Machine-learning estimates for possibly hypothetical materials (not simulated directly).

amorphous Ta55Si28Ti9Y8 oxide
functional: ML-r2SCAN meta-GGA
remark: a learned potential made the glass
ΔE_f: -3.0 eV per atom

hexagonal diindium tritelluride (space group P6122, #178), Sb-for-Te substitution
functional: ML-DD-RSH-CAM
remark: further charges may be stable
trap level E_t − E_v (−/0): 0.4 eV

HfCO glass (atomic ratio Hf:C:O = 51:34:15, mass density 2.719 g cm⁻³)
functional: ML-r2SCAN+rVV10
remark: a learned potential made the glass
Young's modulus of elasticity: 226 GPa

hexagonal CaIn2P2(0001) with an orthorhombic Cu2GeTe3(121) overlayer
functional: ML-r2SCAN+rVV10
remark: this method failed a lab check
interface separation energy: 1.4 J m⁻²

rhombohedral AgInO2(01-12) with a cubic PbS(100) overlayer
functional: ML-r2SCAN+rVV10
remark: this method failed a lab check
interface separation energy: 0.7 J m⁻²

cubic Mg5Cu2As5Ir3 (space group F-43m, #216)
functional: ML-r2SCAN meta-GGA
B_0: 111 GPa

orthorhombic lithium thallium lead oxide (LiTlPbO4) (space group Imma, #74)
functional: ML-HSE06 hybrid DFT
formation energy per atom: -1.0 eV per atom

film of fcc Au(100) on monoclinic BiVO4(11-1)
functional: ML-r2SCAN+rVV10 with HSE06 band edges
remark: this method failed a lab check
n-type Schottky barrier: 1.2 eV

hexagonal Ba3Sr3Sb2N2 (space group P63/mmc, #194), Te-for-Sb substitution
functional: ML-HSE06 hybrid DFT
remark: further charges may be stable
trap level E_t − E_v (0/+): 1.3 eV

TaB contact to AlN(000-1)
functional: ML-r2SCAN with HSE06 band edges
remark: this method failed a lab check
n-type Schottky barrier: 1.9 eV

Mg2ScZn (space group P4/mmm), Sc and Mg on each other's sites, charge: 0
functional: ML-r2SCAN meta-GGA
formation energy of a pair of neighbouring anti-site defects: 0.5 eV

monoclinic magnesium zinc chloride (MgZnCl4) (space group P21/c, #14)
functional: ML-HSE06 hybrid DFT
predicted band gap E_g: 6.0 eV

In0.6875Ga0.3125As/In0.125Ga0.875Sb on a (001) In0.625Al0.375As substrate
functional: ML-HSE06+SOC
remark: this method failed a lab check
valence band step from In0.125Ga0.875Sb to In0.6875Ga0.3125As: -0.8 eV

rhombohedral manganese indium molybdenum selenide (Mn2InMo3Se8) (space group R-3m, #166)
functional: ML-r2SCAN+rVV10
formation energy per atom: -0.7 eV per atom

Hf4RhCu (space group P4/mmm), (111) surface
functional: ML-r2SCAN meta-GGA
work function φ: 3.9 eV

hexagonal intermetallic Y6RhBi2 (space group P-62m, #189), (11-21)-oriented surface
functional: ML-r2SCAN+rVV10
E_surf: 1.1 J m⁻²

film of pyrochlore Bi2Ir2O7(100) on rhombohedral Ba3As2O8(0001)
functional: ML-r2SCAN+rVV10 with HSE06 band edges
remark: this method failed a lab check
n-type Schottky barrier: 2.8 eV

monoclinic Y3BiOF10 (space group Pm, #6)
functional: ML-DD-RSH-CAM
predicted band gap E_g: 8.2 eV

hexagonal Si3N4(0001) on cubic Rb2Te(111)
functional: ML-r2SCAN+rVV10 with HSE06 band edges
valence band step from Rb2Te to Si3N4: 0.1 eV

monoclinic SbO(PO4) (space group C2/c, #15)
functional: ML-r2SCAN meta-GGA
effective mass of electrons: 0.6 m_0

monoclinic SbKSe3 (space group P21/c, #14), (011)-oriented surface
functional: ML-r2SCAN+rVV10
E_surf: 0.2 J m⁻²

rhombohedral NaYS2(0001) with a rhombohedral Sb(0001) overlayer, coincidence cell 2
functional: ML-r2SCAN+rVV10
remark: this method failed a lab check
interface separation energy: 0.3 J m⁻²

monoclinic Ca3Sc3AlFe2Sb4O8 (space group Cm, #8)
functional: ML-HSE06 hybrid DFT
predicted band gap E_g: 0.2 eV

Si0.6Ga0.4O1.8/WSe2 monolayer interface
functional: ML-r2SCAN with hybrid band edges
remark: a learned potential made the glass; this method failed a lab check
conduction band offset (Si0.6Ga0.4O1.8 relative to WSe2): 0.7 eV